About these data: all values are estimated by a machine-learned model of the named method and are neither calculated nor measured. Some random noise has been added.

The ML-predicted r2SCAN+rVV10 value of the interfacial work of separation (both surfaces relaxed, impurity retained by the one that binds it more strongly) for the interface between Cu (111) and V2O5 (001) (shcherbinaite type) containing N at a coverage of 0.79 ML (remark: this method failed a lab check: a work of adhesion's change between two substrates) is 0.6 J m⁻².
For the Sn (100)/Ga-terminated Ti2GaC (0001) (211 MAX type) boundary decorated with 3.1e14 atoms/cm² of S (remark: this method has passed no lab check, and failed one on pairs that react), the relaxed separation work expected from ML-predicted r2SCAN+rVV10 is 0.8 J m⁻².
Checked the ML-predicted r2SCAN+rVV10 relaxed separation work (lower of the values for leaving the impurity on the film or on the substrate) for the Co (0001)-on-Y2SiO5 (001) (X2 oxyorthosilicate type) interface carrying 4.1 F atoms per square nanometre (remark: this method failed a lab check: a work of adhesion's change between two substrates) and got about 0.9 J m⁻².
If you need the impurity-modified work of separation for Zn (0001) bonded to Al-terminated Ti2AlC (0001) (211 MAX type) with N at an areal density of 5.3 nm^-2 in between (remark: not checked against measurements), ML-predicted DFT-r2SCAN gives 0.9 J m⁻².
Entry for an interface holding 6.9e14 Cl atoms per square centimetre between Ta (110) and Nb2O5 (111) (B-type pentoxide type) (remark: not checked against measurements): ML-predicted DFT-r2SCAN relaxed film-substrate work of separation = 0.2 J m⁻².
Density functional theory with ML-predicted DFT-r2SCAN puts the relaxed film-substrate work of separation for Ta (110) on N-terminated Ta2N (11-21) (ε-Fe2N type) with Si at 0.15 monolayer coverage where the two meet (remark: not checked against measurements) at 3.17 J m⁻².
Turning to the interface between Ta (110) and MoN (10-10) (δ-MoN type) containing B at an areal density of 12.4 nm^-2 (remark: not checked against measurements), the ML-predicted DFT-r2SCAN work of adhesion (energy per area to part the interface into relaxed surfaces, leaving the impurity where the energy is lower) amounts to 2.3 J m⁻².
Note on the Na (110)/Si-terminated CoSi (111) (FeSi type) interface after the addition of 9.0 atoms/nm² of F (remark: not checked against measurements): work of separation (relaxed, with the impurity staying on whichever surface gives the lower energy) with ML-predicted DFT-r2SCAN is 1.60 J m⁻².
We report the ML-predicted r2SCAN+rVV10 work of separation (relaxed, with the impurity staying on whichever surface gives the lower energy) for the Cu (001)/TaB (111) (CrB type) boundary decorated with 3/4 ML of H (remark: this method has passed no lab check, and failed one on pairs that react) as 2.2 J m⁻².
The predicted interfacial work of separation for the Pt (001)-on-LiTaO3 (10-10) (lithium niobate type) interface carrying 3/4 ML of Cl (remark: not checked against measurements), using ML-predicted DFT-r2SCAN, is about 0.2 J m⁻².
